{"compound": "Al7Pd18Rh6", "space_group": "P-3m1", "method": "ML-r2SCAN meta-GGA", "imaginary part of the interband dielectric function at 3 eV": 12}